Surrogate-model predictions

ZnSe in F-43m, S migration by the interstitial mechanism, zinc-blende, charge +1 / estimated DFT (r2SCAN) / migration barrier: 0.77 eV
α-quartz silicon(IV) oxide, migration of the Hf interstitial, q = 0 / ML-DFT (r2SCAN) / migration barrier: 1.52 eV
metallic silver, migration of the Ga_Ag–V_Ag pair / ML-predicted DFT (r2SCAN) / migration barrier: 0.56 eV
elemental silicon, migration of the C interstitial, q = +2 / ML-estimated hybrid DFT (HSE06) / migration barrier: 0.63 eV
aluminium nitride, migration of the Mn interstitial, q = 0 / ML-DFT (r2SCAN) / migration barrier: 1.22 eV
monoclinic hafnium(IV) oxide, migration of the Y interstitial, q = +3 / ML-predicted DFT (r2SCAN) / migration barrier: 2.31 eV
ordered zincblende Si0.5Ge0.5, migration of the Ni interstitial, q = 0 / ML-estimated hybrid DFT (HSE06) / migration barrier: 0.4 eV
fluorite-type calcium difluoride, migration of the Br interstitial, q = +1 / ML-DFT (r2SCAN) / migration barrier: 1.1 eV